| formula | symmetry | method | result |
|---|---|---|---|
| CaBiGaB2O7 | Cmm2 | ML-r²SCAN | electronic permittivity 4.0 |
| Ni<sub>3</sub>V<sub>3</sub>TiScLi<sub>4</sub>O<sub>20</sub> | P2<sub>1</sub>2<sub>1</sub>2<sub>1</sub>, No. 19 | ML-HSE06 | electronic permittivity 4.7 |
| GaLaCaEuO<sub>6</sub> | Pc, No. 7 | ML-HSE06 | electronic permittivity 5.3 |
| Sn<sub>4</sub>Zn<sub>4</sub>KCs<sub>7</sub> | Iba2, No. 45 | ML-r²SCAN | electronic permittivity 8 |
| AlFe<sub>4</sub>VSi<sub>2</sub> | R-3m, No. 166 | ML-HSE06 | electronic permittivity 23 |
| NdBa<sub>2</sub>SbO<sub>6</sub> | C2/m, No. 12 | ML-r²SCAN | electronic permittivity 4.0 |
| CPN<sub>3</sub> | I2<sub>1</sub>2<sub>1</sub>2<sub>1</sub>, No. 24 | ML-HSE06 | electronic permittivity 3.2 |
| In<sub>4</sub>Ca<sub>3</sub>S<sub>9</sub> | R3, No. 146 | ML-HSE06 | electronic permittivity 5.4 |
| NbVAg<sub>2</sub>O<sub>6</sub> | R3, No. 146 | ML-HSE06 | electronic permittivity 5.9 |
| AgScBaS<sub>3</sub> | Cmcm, No. 63 | ML-r²SCAN | electronic permittivity 6.7 |
| CsI<sub>3</sub> | Pnma, No. 62 | ML-r2SCAN and r2SCAN+rVV10 | electronic permittivity 4.3 |
| Zr<sub>2</sub>Lu<sub>2</sub>O<sub>7</sub> | C2/m, No. 12 | ML-r²SCAN | electronic permittivity by r2SCAN 3.6 |
| SiGeBi<sub>4</sub>S<sub>11</sub> | P4/mmm, No. 123 | ML-r2SCAN and r2SCAN+rVV10 | electronic permittivity 9 |
| CsWO<sub>11</sub>Br<sub>3</sub> | R-3c, No. 167 | ML-r²SCAN | electronic permittivity 3.1 |
| Bi<sub>3</sub>Sr<sub>3</sub>O<sub>8</sub> | R3, No. 146 | ML-HSE06 | electronic permittivity 4.6 |
| HfSr<sub>3</sub>Ge<sub>2</sub>O<sub>9</sub> | P-3m1, No. 164 | ML-r²SCAN | electronic permittivity 4.1 |
| Sn<sub>2</sub>MgF<sub>6</sub> | P-1, No. 2 | ML-HSE06 | electronic permittivity 2.9 |
| LiAgMg3S4 | R3m | ML-r²SCAN | electronic permittivity by r2SCAN 4.4 |
| H<sub>4</sub>C<sub>19</sub>N<sub>3</sub>O<sub>6</sub>F<sub>2</sub> | Pma2, No. 28 | ML-r²SCAN | electronic permittivity by r2SCAN 3.8 |
| K2HfF7 | C2/c | ML-r2SCAN and HSE06 | electronic permittivity 2.3 |
| Ag2MnSiS4 | I-42m | ML-r²SCAN | electronic permittivity by r2SCAN 5.9 |
| V<sub>2</sub>CaCs<sub>2</sub>O<sub>7</sub> | P2<sub>1</sub>/c, No. 14 | ML-HSE06 | electronic permittivity 2.9 |
| Mn<sub>2</sub>GeI<sub>6</sub> | R-3m, No. 166 | ML-r²SCAN | electronic permittivity by r2SCAN 5.5 |
| CdLi<sub>2</sub>SiTe<sub>3</sub>O | Cm, No. 8 | ML-r2SCAN and r2SCAN+rVV10 | electronic permittivity 6.0 |
| TiGa<sub>4</sub>Sc<sub>2</sub>MgO<sub>12</sub> | P-1, No. 2 | ML-r²SCAN | electronic permittivity 4.0 |
| Mo<sub>3</sub>O<sub>12</sub>B<sub>2</sub> | P-3, No. 147 | ML-r²SCAN | electronic permittivity 4.5 |
| Li<sub>12</sub>Na<sub>2</sub>P<sub>4</sub>H<sub>5</sub>O<sub>12</sub>F<sub>5</sub> | P2<sub>1</sub>, No. 4 | ML-HSE06 | electronic permittivity 2.1 |
| Ta<sub>2</sub>RaBaO<sub>7</sub> | P2/c, No. 13 | ML-HSE06 | electronic permittivity 3.9 |
| Mg<sub>6</sub>SbAs<sub>3</sub> | Ia-3, No. 206 | ML-r²SCAN | electronic permittivity by r2SCAN 7.8 |
| CrMg<sub>14</sub>CuO<sub>16</sub> | Pmmm, No. 47 | ML-r²SCAN | electronic permittivity by r2SCAN 3.9 |
| Ag<sub>2</sub>LiPSe<sub>4</sub> | P2<sub>1</sub>/c, No. 14 | ML-r2SCAN and r2SCAN+rVV10 | electronic permittivity 6.8 |
| ScAlSe₃ | Pnma | ML-HSE06 | electronic permittivity 5.8 |